Crystal & Symmetry & Theory & Bulk modulus B [GPa] \\
\hline
cubic BiTlCs$_{2}$Te$_{3}$ & P2$_{1}$3, no. 198 & ML-r²SCAN+rVV10 & 13 \\
trigonal Ir$_{7}$N$_{2}$ & P-3m1, no. 164 & ML-r²SCAN+rVV10 & 367 \\
Sr2ZnF6 & P21/c & ML-DFT-r2SCAN & 46 \\
rhombohedral GaLuO & R-3, no. 148 & ML-r²SCAN+U+rVV10 & 93 \\
monoclinic InSeS & P2$_{1}$/c, no. 14 & ML-DFT-r2SCAN & 30 \\
triclinic HgGa$_{16}$Cd$_{3}$Lu$_{3}$Nd & P1, no. 1 & ML-DFT-r2SCAN & 72 \\
orthorhombic PtRbK$_{3}$Te & Pmc2$_{1}$, no. 26 & ML-r²SCAN+rVV10 & 17 \\
orthorhombic Co$_{6}$GaSm$_{4}$La$_{2}$Ge$_{7}$ & Pmn2$_{1}$, no. 31 & ML-DFT-r2SCAN & 88 \\
monoclinic IrCoTa & C2/m, no. 12 & ML-DFT-r2SCAN & 261 \\
orthorhombic Ga$_{2}$Se$_{2}$S & Imm2, no. 44 & ML-r²SCAN+rVV10 & 38 \\
rhombohedral Au$_{6}$LiCs$_{8}$ & R-3, no. 148 & ML-DFT-r2SCAN & 10 \\
monoclinic Bi$_{2}$Rh$_{3}$La & P2$_{1}$/m, no. 11 & ML-DFT-r2SCAN & 114 \\
triclinic PtBiFe$_{2}$Ga$_{2}$Cr$_{2}$O$_{12}$ & P1, no. 1 & ML-r²SCAN+U & 189 \\
tetragonal RhPt$_{5}$InTiLa$_{4}$ & I4/mmm, no. 139 & ML-DFT-r2SCAN & 101 \\
monoclinic HfGaF$_{7}$ & P2$_{1}$/c, no. 14 & ML-DFT-r2SCAN & 74 \\
Ta2In3Ge3Rh8 & I4/mmm & ML-DFT-r2SCAN & 173 \\
monoclinic NiMg$_{3}$Gd$_{4}$O$_{10}$ & P2/m, no. 10 & ML-r²SCAN+U+rVV10 & 152 \\
triclinic Mo$_{4}$SnGaV$_{8}$C$_{8}$ & P-1, no. 2 & ML-DFT-r2SCAN & 225 \\
rhombohedral Zn$_{2}$AgLuTe$_{4}$ & R3m, no. 160 & ML-r²SCAN+rVV10 & 51 \\
monoclinic Au$_{3}$Cu$_{4}$GaTiSe$_{12}$ & Cm, no. 8 & ML-DFT-r2SCAN & 37 \\
ZrRhAl & Pnma & ML-DFT-r2SCAN & 153 \\
tetragonal Ga$_{3}$NiLi$_{4}$Se$_{8}$ & P-4, no. 81 & ML-DFT-r2SCAN & 38 \\
orthorhombic Bi$_{2}$TeSe$_{2}$ & Immm, no. 71 & ML-r²SCAN+rVV10 & 32 \\
CaInPtAl & Cm & ML-DFT-r2SCAN & 72 \\